Predictions of a model fitted to DFT for known or invented materials

When the Fe–Rh exchange defect in orthorhombic Fe₃Ni₂Rh₃ (Immm, #71) (charge: 0) is calculated with ML-r2SCAN meta-GGA, the site-exchange energy for two neighboring atoms is 0.01 eV.
When Cd and In on each other's sites in Sr2Cd6In (Cmcm) (charge: 0) is calculated with ML-r2SCAN meta-GGA, the site-exchange energy for two neighboring atoms is 0.05 eV.
We ran ML-r2SCAN meta-GGA on the Pd–As exchange defect in monoclinic Ba₃PdAs (P2₁/c, #14) (charge: 0) and found that its site-exchange energy for two neighboring atoms is 0.66 eV.
We ran ML-r2SCAN meta-GGA on the Sm–In exchange defect in monoclinic Sm₂Sr₃In (P2₁/m, #11) (charge: 0) and found that its site-exchange energy for two neighboring atoms is 0.84 eV.
We ran ML-r2SCAN meta-GGA on Sc and Re on each other's sites in ScReSi (P-62m) (charge: 0) and found that its site-exchange energy for two neighboring atoms is 2.83 eV.
When the Pd–Au exchange defect in tetragonal Pd₅AuAs (P4/mmm, #123) (charge: 0) is calculated with ML-r2SCAN meta-GGA, the site-exchange energy for two neighboring atoms is 0.69 eV.
We ran ML-r2SCAN meta-GGA on the Nb–Rh exchange defect in tetragonal NbRh (P4/mmm, #123) (charge: 0) and found that its site-exchange energy for two neighboring atoms is 1.34 eV.
When the Nb–Zn exchange defect in monoclinic Nb₆Zn₃Sn₅O₂₆ (Pm, #6) (charge: 0) is calculated with ML-r2SCAN meta-GGA, the site-exchange energy for two neighboring atoms is 0.66 eV.
When Mn and Pd on each other's sites in MnV3Zn15SbPd (Cm) (charge: 0) is calculated with ML-r2SCAN meta-GGA, the site-exchange energy for two neighboring atoms is -0.11 eV.
When the Al–Co exchange defect in cubic Co₂Al₃ (P4₁32, #213) (charge: 0) is calculated with ML-r2SCAN meta-GGA, the site-exchange energy for two neighboring atoms is 1.63 eV.
We ran ML-r2SCAN meta-GGA on Ga and Au on each other's sites in Au7GaO12 (C2/c) (charge: 0) and found that its site-exchange energy for two neighboring atoms is 0.43 eV.
When Sn and Al on each other's sites in Mg30AlSnO32 (P4/mmm) (charge: 0) is calculated with ML-r²SCAN+U, the site-exchange energy for two neighboring atoms is 1.33 eV.
We ran ML-r2SCAN meta-GGA on B and La on each other's sites in La3Be2B4 (P-3m1) (charge: 0) and found that its site-exchange energy for two neighboring atoms is 5.47 eV.
We ran ML-r2SCAN meta-GGA on Au and Pt on each other's sites in AuPt (P4/mmm) (charge: 0) and found that its site-exchange energy for two neighboring atoms is 0.19 eV.
When In and Ga on each other's sites in Ga2InAs3 (I-4m2) (charge: 0) is calculated with ML-r²SCAN+rVV10, the site-exchange energy for two neighboring atoms is -0.06 eV.
We ran ML-r2SCAN meta-GGA on Ga and Hf on each other's sites in Hf3Ga (P63/mmc) (charge: 0) and found that its site-exchange energy for two neighboring atoms is 1.75 eV.
We ran ML-r2SCAN meta-GGA on the Si–Ge exchange defect in orthorhombic SrGeSi₂O₇ (Cmcm, #63) (charge: 0) and found that its site-exchange energy for two neighboring atoms is 0.69 eV.
When the Cu–O exchange defect in monoclinic CuGaO₂ (P2₁, #4) (charge: 0) is calculated with ML-r2SCAN meta-GGA, the site-exchange energy for two neighboring atoms is 3.85 eV.
We ran ML-r²SCAN+rVV10 on the Ba–Ga exchange defect in monoclinic BaGa₂As₂ (P2₁/c, #14) (charge: 0) and found that its site-exchange energy for two neighboring atoms is 3.34 eV.
We ran ML-r2SCAN meta-GGA on N and Ba on each other's sites in Ba3CoON2 (P4/mmm) (charge: 0) and found that its site-exchange energy for two neighboring atoms is 5.75 eV.
When the Sc–Ga exchange defect in tetragonal Sc₃Ga₂ (P4/mbm, #127) (charge: 0) is calculated with ML-r2SCAN meta-GGA, the site-exchange energy for two neighboring atoms is 2.58 eV.
We ran ML-r2SCAN meta-GGA on the Hg–Zn exchange defect in orthorhombic HgZnS₂ (Pmc2₁, #26) (charge: 0) and found that its site-exchange energy for two neighboring atoms is 0.01 eV.
We ran ML-r2SCAN meta-GGA on the Cu–Zn exchange defect in cubic HfCu₄Zn (F4̄3m, #216) (charge: 0) and found that its site-exchange energy for two neighboring atoms is 0.36 eV.
We ran ML-r2SCAN meta-GGA on Rh and Mg on each other's sites in Mg7Sc6Co2AsP7Rh7 (P1) (charge: 0) and found that its site-exchange energy for two neighboring atoms is 1.62 eV.
When the Tl–Hf exchange defect in trigonal Tl₄Hf₅O₁₂ (P3̄, #147) (charge: 0) is calculated with ML-r2SCAN meta-GGA, the site-exchange energy for two neighboring atoms is 2.59 eV.
When the Ti–Sn exchange defect in tetragonal Ti₅CuSn₂ (P4mm, #99) (charge: 0) is calculated with ML-r2SCAN meta-GGA, the site-exchange energy for two neighboring atoms is 1.29 eV.
We ran ML-r2SCAN meta-GGA on the Cr–Rh exchange defect in orthorhombic Cr₅RuRh₆ (Immm, #71) (charge: 0) and found that its site-exchange energy for two neighboring atoms is 0.49 eV.
When Ag and Sb on each other's sites in Ag3SbS4 (Pmn21) (charge: 0) is calculated with ML-r2SCAN meta-GGA, the site-exchange energy for two neighboring atoms is 2.34 eV.
When B and W on each other's sites in La3WO6(BO3) (P63) (charge: 0) is calculated with ML-r2SCAN meta-GGA, the site-exchange energy for two neighboring atoms is 2.80 eV.
We ran ML-r2SCAN meta-GGA on the Ni–Si exchange defect in monoclinic Ni₃IrSi₄ (Pm, #6) (charge: 0) and found that its site-exchange energy for two neighboring atoms is 1.89 eV.
When the Zn–Ca exchange defect in trigonal Ba₈Ca₅Zn₁₂S₂₅ (P3m1, #156) (charge: 0) is calculated with ML-r²SCAN+rVV10, the site-exchange energy for two neighboring atoms is 1.18 eV.
When the C–Rh exchange defect in tetragonal BaRh₄C₄ (P4₂/nmc, #137) (charge: 0) is calculated with ML-r2SCAN meta-GGA, the site-exchange energy for two neighboring atoms is 3.31 eV.